* amorphous Te-Ge-Sb-Se (33 at.% Ge, 18 at.% Sb and 4 at.% Se, balance Te): ML-r2SCAN with HSE06's shift (remark: a learned potential made the glass; this method failed a lab check) predicted E$_{Tauc}$ 0.45 eV
* amorphous Ta5As29Te66: ML-r2SCAN with HSE06's shift (remark: a learned potential made the glass; this method failed a lab check) predicted E$_{Tauc}$ 0.69 eV